| compound | symmetry | theory | energy offset of the second conduction band from the first [eV] |
|---|---|---|---|
| C16H13ClINO | P-1 | ML-r2SCAN+rVV10 | 0.05 |